Compound	Space group	System	Method	Remark	Result
Ba<sub>2</sub>BiAsO<sub>6</sub> (001)	C2/m	from the bulk band edges	ML-r2SCAN	-	ionization potential 3.38 eV
VAs<sub>2</sub>O<sub>5</sub>	Pnma	neutral Vac<sub>As</sub> center, As-rich regime	ML-r2SCAN+U	-	formation energy 2.60 eV
TcCo2P	Cmcm	-	ML-r2SCAN	-	formation energy -0.27 eV/atom
amorphous In67Zn25W8 oxide	-	-	ML-r2SCAN+rVV10	a learned potential made the glass	formation energy -1.79 eV/atom